Surrogate-model predictions

When selenium substituting for phosphorus paired with interstitial carbon in zinc-blende InP is calculated with ML-HSE06 (remark: shallow levels aren't counted), the +2/+1 thermodynamic level below the CBM is 1.23 eV.
We ran ML-HSE06 on the Sc_Al-Zr_Al complex in θ-Al2O3 [C2/m] (remark: shallow levels aren't counted) and found that its distance of the +1/0 level below the conduction band is 1.39 eV.